Estimates, from a fitted model

For each compound: ML-estimated volume per atom [Å³ per atom]; ML-estimated characteristic Debye temperature [kelvins]
EuV₆S₈ 16.70, 388
Cu2Ru3S2 14.51, 316
SrNa₂Ge₂O₆ 14.50, 378
PrAsH₅CO₇ 10.96, 340
RuSW 14.58, 343
HTmO₂ 10.62, 395
Ca4Sb3 30.3, 234
Ca₂MgP₂(H₂S₅)₂ 18.75, 312
CdN 14.43, 291
RbYbP2O7 15.10, 349
Cl₆CsI₃Rb₂Yb₂ 35.8, 135
Li₂BaO₂ 13.86, 414
Zr₂BAsO₈ (P2₁/c, No. 14) 10.82, 588
TaSe2Br6N 29.9, 120
TeW₆Cl₁₄ 24.9, 148
Ta₂CaMn₂O₈ 12.18, 429